Calculated results with some random noise added

crystal, space group, case, functional, remark, result
β-Ga2O3, -, nearest-neighbor pair of the Ga vacancy and substitutional Hf on the Ga sublattice, approximate HSE06, Hf_Ga–v_Ga can rearrange into a lower defect, ε(0/-2) referenced to the valence band edge 1.87 eV
bulk 2H-WS2, -, 0 state of Pd_i, approximate r2SCAN, -, hopping barrier for long-range diffusion (within the (0 0 1) plane) 0.39 eV
rutile SnO2, P42/mnm, substitutional Sb on the Sn site directly beside Ga on the Sn sublattice, approximate HSE06, -, transition level above valence band (+1/0) 0.65 eV
"In0.5Ga0.5As, with In and Ga in alternate (001) planes (the real alloy is mostly random)", -, S at a site normally held by As as a nearest neighbour of a single As vacancy, approximate HSE06, -, transition level above valence band (+2/0) 0.72 eV